# Output of a DFT surrogate for known or invented materials (not first-principles results)

Calculations on Zr<sub>5</sub>La<sub>3</sub>N (#193) with ML-r2SCAN (remark: without LO-TO splitting) yield a highest-frequency Γ mode without LO–TO splitting of 388 cm⁻¹.
With an ML model of the study of a defect (r2SCAN, against HSE06's band edges), we obtain for scandium incorporated on the gallium sublattice (Sc<sub>Ga</sub>) in Ag<sub>2</sub>Ga<sub>2</sub>Se<sub>3</sub>Po (#5) (remark: further charges may be stable) a defect formation energy for a midgap Fermi level, minimized over the allowed atomic chemical potentials of 0.94 eV.
Calculations on In<sub>0.25</sub>Al<sub>0.0625</sub>Ga<sub>0.6875</sub>As/AlP on GaAs(001) with ML-HSE06 + spin-orbit coupling (remark: this method failed a lab check) yield an electron barrier from In<sub>0.25</sub>Al<sub>0.0625</sub>Ga<sub>0.6875</sub>As into AlP of -0.16 eV.
Calculations on iron dissolved at low concentration in iridium (#225) with ML-r2SCAN yield an enthalpy of solution from the pure element of -0.38 eV.
Calculations on the (0001) surface of samarium(III) oxide (#164) with an ML model of the study of adsorption in HSE06+D4 (starting from r2SCAN's structures) yield an OH adsorption energy (HSE06+D4) of 1.73 eV.
Calculations on C<sub>24</sub>H<sub>27</sub>NO<sub>6</sub> (#1) with ML-r2SCAN+rVV10 yield an effective hole mass of 13.7 m_e.
Calculations on Zn3Ga3Pt2 (Im-3m) with ML-r2SCAN yield an estimated band gap of 0.00 eV.
With ML-HSE06, we obtain for Ra<sub>6</sub>Ca<sub>2</sub>Te<sub>3</sub>PbO<sub>18</sub> (#12) (remark: without LO-TO splitting) a highest-frequency Γ mode without LO–TO splitting of 755 cm⁻¹.